Estimates for ideal, clean interfaces

[estimated r²SCAN+rVV10] α-Pt2Si (101) on top of hexagonal Ru (10-10): work of separation = 3.65 J/m2
[estimated r²SCAN+rVV10] F-43m InP(111)B on P-3m1 SrZn2P2(0001): work of separation = 1.15 J/m2